Sr₃Pt₈Au [R3m] by ML-r2SCAN -> estimated bandgap energy 0.00 eV
junction between LaLuO₃ and KTaO₃ (substrate: Ba₀.₅Ca₀.₅Hf₀.₅Ti₀.₅O₃(001)) by an ML model of a dielectric-dependent hybrid+SOC (remark: this method failed a lab check) -> conduction-band offset (second layer minus the first layer) -3.23 eV
amorphous Fe65Y19P16 by ML-r2SCAN (remark: a learned potential made the glass) -> energy of formation ΔEf -0.23 eV atom⁻¹
TiMo₃C₃ [Pmma], (201) face by ML-r2SCAN -> surface energy 2.35 J m-2
melt-quenched amorphous Si₀.₄₆La₀.₃₇Hf₀.₁₇OxNy (N/(N+O) = 0.54) by ML-r²SCAN with HSE06's shift (remark: a learned potential made the glass; this method failed a lab check) -> estimated Tauc gap energy ET 3.75 eV
melt-quenched amorphous C₀.₄₇H₀.₃Si₀.₂₃ (2.333 g/cc) by ML-r2SCAN (remark: a learned potential made the glass) -> static relative permittivity 8.3
IrSn on 6H-SiC(000-1) by ML-r2SCAN -> interfacial energy 1.13 J m-2
melt-quenched amorphous B₁₃Hf₈₄N₃ by ML-r2SCAN (remark: a learned potential made the glass) -> mass per unit volume 13.21 g/cm³
largely disordered Cu3Zr on amorphous ZrO2 with 2 O/nm² between them by ML-r2SCAN (remark: a learned potential made the glass; this method failed a lab check) -> effective work function (EWF) 3.73 eV
Ba₆HfS₈ [Fm3̄m], 300 K by ML-r2SCAN -> isotope-pure lattice thermal conductivity (LTC) 2.37 W/m-K
In(SeO₄)F [C2/m] by ML-HSE06 -> estimated bandgap energy 4.80 eV
C₁₃H₇CdNO₅ [P1̄] by ML-r²SCAN+rVV10 -> shear modulus 9.3 GPa
Tm₂Ga₂Sr [Immm], (101) face by ML-r2SCAN -> surface energy 0.96 J m-2
melt-quenched amorphous B₂O₃-doped TiO₂ (18.3 mol% B₂O₃) by ML-r²SCAN+rVV10 (remark: a learned potential made the glass) -> energy of formation ΔEf -3.05 eV atom⁻¹
LiCuIn₂S₄ [I4̄] by ML-HSE06 -> estimated bandgap energy 1.99 eV
Hf₂ZrO₆ [P2₁/c] by ML-r²SCAN+U -> shear modulus 94 GPa